Machine-learning estimates, not calculations

* film of Ho(10$\bar{1}$0) on V$_{3}$Sb(100): estimated r²SCAN+rVV10 work of separation W$_{sep}$ 3.1 J/m^2
* cubic Rb2PtCl6(111)/zircon-type TbPO4(100): estimated r²SCAN+rVV10 work of separation W$_{sep}$ 0.5 J/m^2
* LaGaO$_{3}$(100) (orthorhombic perovskite structure) with a Cu$_{3}$Au(111) overlayer: estimated r²SCAN+rVV10 (remark: this method failed a lab check: a work of adhesion's change between two substrates) work of separation W$_{sep}$ 1.1 J/m^2
* Fe(110) on GeO2(110) (rutile structure): estimated r²SCAN+rVV10 (remark: this method failed a lab check: a work of adhesion's change between two substrates) work of separation W$_{sep}$ 1.9 J/m^2
* film of Pt(110) on Ho(0001): estimated r²SCAN+rVV10 work of separation W$_{sep}$ 5.7 J/m^2
* film of CoPt(001) on FeAl$_{3}$Si$_{2}$(001): estimated r²SCAN+rVV10 work of separation W$_{sep}$ 4.8 J/m^2
* film of TaB$_{2}$(10$\bar{1}$1) on Cs(110): estimated r²SCAN+rVV10 work of separation W$_{sep}$ 0.8 J/m^2
* P63/mmc Re(10-10) on Cmcm HfSi2(001): estimated r²SCAN+rVV10 work of separation W$_{sep}$ 4 J/m^2
* film of ScAs(100) on cubic ZnS(100): estimated r²SCAN+rVV10 (remark: this method failed a lab check: work of separation) work of separation W$_{sep}$ 1.2 J/m^2
* film of K$_{2}$Te(111) on trigonal GeO$_{2}$(10$\bar{1}$0): estimated r²SCAN+rVV10 work of separation W$_{sep}$ 1.1 J/m^2
* I41/amd YSi2(001) on Cmce Ga(001): estimated r²SCAN+rVV10 work of separation W$_{sep}$ 1.5 J/m^2
* film of Ag(100) on RbAgO(110): estimated r²SCAN+rVV10 (remark: this method failed a lab check: work of separation) work of separation W$_{sep}$ 0.6 J/m^2
* P-3m1 Rb2PtC2(10-10) on P-3m1 CaI2(0001): estimated r²SCAN+rVV10 work of separation W$_{sep}$ 0.2 J/m^2
* film of TeO$_{2}$(110) on Ag$_{3}$AsS$_{4}$(010): estimated r²SCAN+rVV10 work of separation W$_{sep}$ 0.4 J/m^2
* film of ZnIn$_{2}$Se$_{4}$(100) on tetragonal BaTiO$_{3}$(110): estimated r²SCAN+rVV10 work of separation W$_{sep}$ 0.3 J/m^2
* film of ThNi$_{2}$(10$\bar{1}$0) on ScRh$_{3}$(100): estimated r²SCAN+rVV10 work of separation W$_{sep}$ 5.1 J/m^2
* film of ThTe(100) on Bi$_{2}$Te$_{2}$Se(0001): estimated r²SCAN+rVV10 (remark: this method failed a lab check: work of separation) work of separation W$_{sep}$ 2.8 J/m^2
* film of TaB$_{2}$(10$\bar{1}$2) on CaO$_{2}$H$_{2}$(0001): estimated r²SCAN+rVV10 (remark: this method failed a lab check: work of separation) work of separation W$_{sep}$ 1 J/m^2
* film of Pd$_{3}$S(001) on cubic GaN(110): estimated r²SCAN+rVV10 (remark: this method failed a lab check: work of separation) work of separation W$_{sep}$ 1.9 J/m^2
* film of YGe$_{3}$(001) on RbSmS$_{2}$(0001): estimated r²SCAN+rVV10 (remark: this method failed a lab check: work of separation) work of separation W$_{sep}$ 0.3 J/m^2
* film of BaSb$_{2}$O$_{6}$(10$\bar{1}$2) on Cu$_{2}$CdSnS$_{4}$(001): estimated r²SCAN+rVV10 work of separation W$_{sep}$ 0.8 J/m^2
* film of FeNi(100) on Pt$_{2}$Si(100): estimated r²SCAN+rVV10 work of separation W$_{sep}$ 3.5 J/m^2
* film of Ag$_{3}$Sn(001) on W$_{2}$B(101): estimated r²SCAN+rVV10 work of separation W$_{sep}$ 2.7 J/m^2
* film of K$_{2}$PtS$_{2}$(001) on cubic HfO$_{2}$(111): estimated r²SCAN+rVV10 work of separation W$_{sep}$ 0.4 J/m^2